Rough figures, taken from calculations and perturbed at random.

Our approximate HSE06 with spin–orbit coupling estimate of the hole barrier from the first layer into the second for the junction between AlAs1−xPx (x = 0.25) and AlxGa1−xAs (x = 0.0625) grown on GaAs(001) is -0.56 eV.
With approximate HSE06 with spin–orbit coupling, the hole barrier from the first layer into the second for the junction between ZnxMg1−xSe (x = 0.875) and ZnSe grown on GaAs(110) is -0.19 eV.
The approximate HSE06 with spin–orbit coupling functional places the hole barrier from the first layer into the second for GaAs0.625P0.375/GaP on GaAs0.1875P0.8125(110) at about 0.27 eV.
The approximate HSE06 with spin–orbit coupling functional places the hole barrier from the first layer into the second for the junction between AlAs1−xSbx (x = 0.5625) and InxAl1−xAs (x = 0.8125) grown on InP(110) at about 0.2 eV.
With the approximate dielectric-dependent hybrid with spin–orbit coupling functional, the hole barrier from the first layer into the second for SrHf0.75Ti0.25O3/KTaO3 on SrZrO3(001) works out to about -0.28 eV.
